Output of a DFT surrogate for known or invented materials (not calculations)

[ML-HSE06 hybrid DFT] amorphous Ga₁₁Sb₁₂Se₁₉S₅₈ (at.%) (remark: a learned potential made the glass): predicted gap without tail states = 1.82 eV
[ML-r²SCAN+rVV10] PdTi₂S₄ (100) surface in No. 227: work function = 5.38 eV
[ML-r²SCAN+rVV10] Zn(0001)–NaF(001) interface (remark: this method failed a lab check): work of separation = 0.31 J/m²
[ML-r²SCAN+rVV10] ZrSiTe/monolayer PtTe₂ contact: unrelaxed work of separation = 0.29 J/m²